# Estimates from a network trained on simulations for materials that may not exist

compound, space group, system, theory, remark, result
amorphous SiO2/HfO2 gate stack with VO_x dipole layer, -, -, ML-r²SCAN, a learned potential made the glass; this method failed a lab check; the HfO2 is largely crystalline, ΔVt -0.23 V
"P-43m Cu3TaS4(110) on I4/mmm Bi2O2Se(103), fit 3", -, -, ML-r²SCAN+rVV10 with HSE06 band edges, -, valence band discontinuity ΔEv (positive if higher in Cu3TaS4) 0.3 eV
amorphous Si32.49Y2.12Al0.71O55.63N9.06, -, -, ML-r²SCAN, a learned potential made the glass, formation energy per atom -2.6 eV atom⁻¹
NaTa0.25Nb0.75O3/SrSn0.5Ge0.5O3 on Ba0.5Ca0.5TiO3(001), -, -, an ML model of a dielectric-dependent hybrid + SOC, this method failed a lab check, conduction band discontinuity ΔEc (positive if higher in SrSn0.5Ge0.5O3) 0.0 eV
Sr4GeN4 (001), P21/c, -, ML-r²SCAN, -, valence band maximum below the vacuum level 1.9 eV
Al-terminated Ti3AlC2(0001)–Ir(001) interface, -, -, ML-r²SCAN+rVV10, this method failed a lab check, W_sep 5.4 J m-2
"amorphous S-Sb-Ge (22 at.% Sb and 8 at.% Ge, balance S)", -, -, an ML model of a learned potential, -, mass per unit volume 3.3 g/cm³
NaAgCdCl4 (sodium silver cadmium chloride), Imma, (211) surface plane, ML-r²SCAN+rVV10, -, valence band maximum below the vacuum level 6.5 eV
amorphous Sr19.7Si16.8Al5.5O51.1N7, -, -, an ML model of a learned potential, -, mass per unit volume 3.6 g/cm³
TaC(100)/MoSi2N4 monolayer contact, -, -, ML-r²SCAN+rVV10 with HSE06 band edges, this method failed a lab check, electron barrier height 0.0 eV
SrFe4S7 (strontium iron sulfide), C2/c, "(110) surface plane, from the bulk band edges", ML-HSE, -, valence band maximum below the vacuum level 6.5 eV
Cs3TaS4 (cesium tantalum sulfide), P63mc, (21-30) surface plane, ML-r²SCAN, -, valence band maximum below the vacuum level 4.4 eV
Ba4Sb2Se, I-42d, -, ML-r²SCAN+rVV10, -, hole effective mass 0.7 m₀
"cubic BaZrO3(110) covered by tetragonal MgAs4(100), fit 2", -, -, ML-r²SCAN+rVV10, this method failed a lab check, W_sep 0.8 J m-2
In0.375Al0.625As0.625Sb0.375/ZnTe on GaSb(001), -, -, ML-HSE06 + SOC, this method failed a lab check, valence band discontinuity ΔEv (positive if higher in In0.375Al0.625As0.625Sb0.375) 0.2 eV
Ni(OH)Cl, P63mc, -, ML-r²SCAN, -, shear modulus μ 29 GPa